Machine-learning estimates, not calculations

| compound | symmetry | case | method | result |
|---|---|---|---|---|
| HfO₂ | #29 | Hf-site Lu adjacent to the Cu interstitial (Lu_Hf–Cuᵢ) | ML-HSE06 | E_b (positive if bound) for (Lu_Hf–Cuᵢ)[0] formed from Lu_Hf[-1] + Cuᵢ[+1] 0.31 eV |
| 4H-SiC | P63mc | P on Si's site next to Se on Si's site | ML-HSE06 | E_b (positive if bound) for p-type limit, E_F = E_v -0.97 eV |
| alpha-quartz SiO₂ | #154 | Si-site Ga adjacent to Si-site Re (GaSi–ReSi) | surrogate HSE06 | E_b (positive if bound) for (Ga_Si–Re_Si)[+1] formed from Ga_Si[-1] + Re_Si[+2] 2.04 eV |